Output of a DFT surrogate for materials that may not exist:

With an ML model of a dielectric-dependent hybrid + SOC, we obtain for the Y0.5Bi0.5ScO3/CaSnO3 heterojunction, strained to LaAl0.5Ga0.5O3 (001) (remark: this method failed a lab check) a band offset CBM(second layer) − CBM(first layer) of -0.7 eV.
Calculations on glassy Se58Sb37As5 with ML-r2SCAN+rVV10 (remark: a learned potential made the glass) yield a density (d) of 5.2 g/cm^3.